At the ML-r2SCAN+rVV10 level, amorphous Zn65As30In5 oxide (remark: a learned potential made the glass) shows an elastic modulus of 80 GPa.

At the ML-r2SCAN level, non-crystalline Ni–Zr (54 at.% Ni and 46 at.% Zr) (remark: a learned potential made the glass; the modulus is about 15% above a fully relaxed glass's) shows an elastic modulus of 90 GPa.

At the ML-r2SCAN+rVV10 level, Ga–B–Te glass (8 at.% Ga, 5 at.% B and 87 at.% Te) (remark: a learned potential made the glass) shows an elastic modulus of 20 GPa.

According to ML-r2SCAN+rVV10, amorphous Cu39Ga25W24Pb12 oxide (remark: a learned potential made the glass) has an elastic modulus of 52 GPa.

According to ML-r2SCAN+rVV10, SiBaNaOx glass (Si:Ba:Na = 71:24:5) (remark: a learned potential made the glass) has an elastic modulus of 54 GPa.

According to ML-r2SCAN, amorphous Pt56Al20Fe24 (remark: a learned potential made the glass; the modulus is about 15% above a fully relaxed glass's) has an elastic modulus of 123 GPa.

According to ML-r2SCAN+rVV10, amorphous Nb45Ge28Si15Al12 oxide (remark: a learned potential made the glass) has an elastic modulus of 61 GPa.

According to ML-r2SCAN+rVV10, SiZnGeOx glass (Si:Zn:Ge = 40:30:30) (remark: a learned potential made the glass) has an elastic modulus of 62 GPa.

At the ML-r2SCAN+rVV10 level, amorphous Cu60Co40 oxide (remark: a learned potential made the glass) shows an elastic modulus of 85 GPa.

At the ML-r2SCAN+rVV10 level, amorphous Hf57Al26Ba17 oxynitride with 50% N (remark: a learned potential made the glass) shows an elastic modulus of 117 GPa.

According to ML-r2SCAN+rVV10, Si–C–O–H glass (73 at.% Si, 11 at.% C, 5 at.% O and 11 at.% H, 2.226 g/cc) (remark: a learned potential made the glass) has an elastic modulus of 106 GPa.

According to ML-r2SCAN+rVV10, BSiZrOx glass (B:Si:Zr = 54:33:13) (remark: a learned potential made the glass) has an elastic modulus of 44 GPa.

According to ML-r2SCAN+rVV10, InGaSnTiOx glass (In:Ga:Sn:Ti = 60:20:17:3) (remark: a learned potential made the glass) has an elastic modulus of 114 GPa.

According to ML-r2SCAN+rVV10, Ge–Sb–Se–S glass (62 at.% Ge, 12 at.% Sb, 8 at.% Se and 18 at.% S) (remark: a learned potential made the glass) has an elastic modulus of 52 GPa.

At the ML-r2SCAN+rVV10 level, amorphous Co46Cu54 at 2.384 g/cm³ (remark: a learned potential made the glass) shows an elastic modulus of 146 GPa.

According to ML-r2SCAN, non-crystalline Fe–Ti–B (82 at.% Fe, 8 at.% Ti and 10 at.% B) (remark: a learned potential made the glass; the modulus is about 15% above a fully relaxed glass's) has an elastic modulus of 147 GPa.

At the ML-r2SCAN+rVV10 level, amorphous Ge58Se20Te14P8 (remark: a learned potential made the glass) shows an elastic modulus of 42 GPa.

According to ML-r2SCAN+rVV10, Ga–Ge–Si–Te glass (11 at.% Ga, 11 at.% Ge, 52 at.% Si and 26 at.% Te) (remark: a learned potential made the glass) has an elastic modulus of 61 GPa.

At the ML-r2SCAN+rVV10 level, Mg-Al-O-N glass (cation ratio Mg:Al = 85:15, N/(N+O) = 0.09) (remark: a learned potential made the glass) shows an elastic modulus of 128 GPa.

According to ML-r2SCAN+rVV10, amorphous Al47Ni33Hf20 oxide (remark: a learned potential made the glass) has an elastic modulus of 140 GPa.

According to ML-r2SCAN+rVV10, Al–Sb–Se glass (34 at.% Al, 6 at.% Sb and 60 at.% Se) (remark: a learned potential made the glass) has an elastic modulus of 35 GPa.

At the ML-r2SCAN level, non-crystalline Fe–Ni–Zr (55 at.% Fe, 39 at.% Ni and 6 at.% Zr) (remark: a learned potential made the glass; the modulus is about 15% above a fully relaxed glass's) shows an elastic modulus of 136 GPa.

According to ML-r2SCAN, non-crystalline Ta–Mo–Nb (53 at.% Ta, 27 at.% Mo and 20 at.% Nb) (remark: a learned potential made the glass; the modulus is about 15% above a fully relaxed glass's) has an elastic modulus of 136 GPa.

According to ML-r2SCAN+rVV10, amorphous As53Ge21In10S16 (remark: a learned potential made the glass) has an elastic modulus of 43 GPa.